Estimates, from a fitted model

For each compound: ML-estimated lattice constant c [Å]; ML-estimated melting point [K]; ML-estimated volume modulus [gigapascals]
tetragonal TlAsIr$_{5}$ (space group P4/mmm, no. 123): 7.34 1500 205
tetragonal LiSe$_{3}$ (space group P$\bar{4}$2$_{1}$m, no. 113): 5.64 590 21.6
hexagonal Gd$_{3}$GaCuS$_{7}$ (space group P6$_{3}$, no. 173): 5.23 1500 73
trigonal CuScSe$_{2}$ (space group P3m1, no. 156): 6.84 1500 65
TbCu₉Si₂ (space group P6₃/mmc, #194): 6.92 1400 128
SmCu2Ag2 (space group I4/mmm): 6.56 1100 89
rhombohedral CoIr(BO$_{3}$)$_{2}$ (space group R$\bar{3}$, no. 148): 14.07 1400 175
tetragonal OSiZr$_{3}$ (space group I4/mcm, no. 140): 7.74 2300 157
rhombohedral Ga$_{5}$Fe$_{6}$C (space group R$\bar{3}$c, no. 167): 9.63 1200 157
tetragonal CsNb$_{4}$O$_{6}$ (space group P4/mmm, no. 123): 8.50 2100 153
tetragonal Ce$_{2}$RuCu$_{4}$ (space group P4/nmm, no. 129): 8.75 1100 88
Bi7Te10 (space group R32): 37.11 860 33.1
Mn3Si4Rh (space group P4/mmm): 7.55 1500 166
hexagonal W$_{0.77}$Mo$_{0.23}$C (space group P$\bar{6}$m2, no. 187): 4.344 3200 393
tetragonal TmSc$_{2}$BrO$_{4}$ (space group P4/mmm, no. 123): 11.92 2200 99
hexagonal YbMgB (space group P$\bar{6}$2m, no. 189): 4.497 1400 76
CuFe0.9Mn0.1O2 (space group R-3m): 18.90 1500 152
NaLaO2 (space group R-3m): 14.95 2000 77
Cs0.99Rb0.01Tl0.89Cl3 (space group I4/m): 10.77 700 16.6
rhombohedral MnPdF$_{6}$ (space group R$\bar{3}$, no. 148): 13.08 750 25.2
hexagonal LaZn$_{3}$Sb$_{3}$ (space group P6$_{3}$/mmc, no. 194): 13.48 1200 54
tetragonal CoInCrTe$_{4}$ (space group I$\bar{4}$2m, no. 121): 10.96 1000 32.7
rhombohedral Cs$_{2}$Re$_{2}$Te$_{5}$ (space group R$\bar{3}$c, no. 167): 10.85 1100 16.4
YGa2Ge2 (space group P-3m1): 6.90 1000 77
RbTaSe3 (space group P3121): 8.41 1200 24.1
TbNi₄O (space group P6/mmm, #191): 5.08 1800 161
hexagonal CuIn (space group P6$_{3}$/mmc, no. 194): 5.28 800 80
YFe1.96Mn0.04Si2 (space group I4/mmm): 10.58 1800 130
tetragonal Nd$_{0.6}$Y$_{0.4}$Bi$_{2}$BrO$_{4}$ (space group P4/mmm, no. 123): 9.94 1400 72
tetragonal Sr$_{2}$CuIr$_{2}$O$_{7}$ (space group P$\bar{4}$2$_{1}$m, no. 113): 7.21 1600 147
tetragonal Nb$_{2}$VGa$_{2}$ (space group P4/mbm, no. 127): 3.648 1700 161
tetragonal CdLi$_{2}$SiTe$_{4}$ (space group I$\bar{4}$2m, no. 121): 11.82 960 32.2